## InCd3O4(101) surface (space group Pmn2_1)
ML-r²SCAN results
surface formation energy: 0.6 J/m^2

## PuBr4O12(110) surface (space group P4_2/n), from the bulk band edges
ML-r2SCAN+rVV10 results
ionization potential (IP): 8.6 eV

## Sr4Cd3H14 (space group P-62m)
ML-HSE results
optical dielectric constant: 4.2

## AuRh2(11-20) surface (space group P-3m1)
ML-r²SCAN results
workfunction: 4.9 eV

## Co(0001) coating on MgCO3(10−14)
ML-r2SCAN+rVV10 results
remark: this method failed a lab check
work of separation (WoS): 0.6 J/m^2

## GaW5Ta6 (space group Immm)
ML-r²SCAN results
predicted bandgap energy: 0.0 eV

## amorphous Sr16.8Al12.3Si11.9O59
ML-r²SCAN results
remark: a learned potential made the glass
zero-frequency dielectric constant: 9

## interface of InGaAs (43.75% In) with InAlP (68.75% In), pseudomorphic on In0.25Al0.75P(110)
ML-HSE06 + spin-orbit coupling results
remark: this method failed a lab check
conduction band lineup (second layer measured from the first layer): 0.3 eV

## K3ClO5 (space group P4/nmm)
ML-r2SCANh results
remark: without LO-TO splitting
ω_max(Γ): 1045 cm^-1

## La2BaH8 (space group Immm)
ML-r²SCAN results
optical dielectric constant: 5.7

## Tl3Co/amorphous HfO2 interface
ML-r²SCAN results
remark: a learned potential made the glass
unrelaxed W_sep: 0.4 J/m^2

## interface of InAsSb (50% Sb) with AlGaSb (87.5% Al), pseudomorphic on GaSb(110)
ML-HSE06 + spin-orbit coupling results
remark: this method failed a lab check
valence band lineup (first layer measured from the second layer): 0.3 eV